Rough figures, taken from calculations and perturbed at random

{"compound": "bixbyite In2O3", "system": "nearest-neighbour configuration of O at an interstitial site and a single H interstitial", "method": "approximate HSE06", "neutral binding energy [eV]": 0.88}